Estimated by a model fitted to DFT

| compound | theory | remark | work of separation [J/m²] |
|---|---|---|---|
| film of Cr(110) on rutile-type GeO2(101) | estimated r2SCAN+rVV10 | this method failed a lab check: a work of adhesion's change between two substrates | 3.53 |
| Zr(0001)/NaYS2(0001) | estimated r2SCAN+rVV10 | this method failed a lab check: work of separation | 0.67 |
| I4/mcm CuAl2(211) on I4/mcm Ta2B(101) | estimated r2SCAN+rVV10 | - | 4.21 |
| Cs(111)/Sc2C(10-10) | estimated r2SCAN+rVV10 | - | 0.5 |
| film of Ag(001) on Ti-ended CaTiO3(010) | estimated r2SCAN+rVV10 | this method failed a lab check: a work of adhesion's change between two substrates | 0.86 |
| Mg(10-10)/Ca2Sn(001) | estimated r2SCAN+rVV10 | this method failed a lab check: work of separation | 1.05 |
| BaNbO3(100)/hexagonal Si3N4(10-10) | estimated r2SCAN+rVV10 | this method failed a lab check: work of separation | 2.31 |
| Be(0001) on TaN-ended TaN(0001) (ε-TaN structure) | estimated r2SCAN+rVV10 | this method has passed no lab check, and failed one on pairs that react | 1.88 |
| Fm-3m CoSi2(111) on Cmcm BaPdS2(110) | estimated r2SCAN+rVV10 | this method failed a lab check: work of separation | 0.76 |
| film of Pb(111) on SrSnO3(001) | estimated r2SCAN+rVV10 | this method failed a lab check: a work of adhesion's change between two substrates | 0.91 |
| NbB(001)/YNiBi(110) | estimated r2SCAN+rVV10 | this method failed a lab check: work of separation | 2.68 |
| I41/amd Sn(100) on Pbam Bi2Al4O9(100) | estimated r2SCAN+rVV10 | this method failed a lab check: work of separation | 0.29 |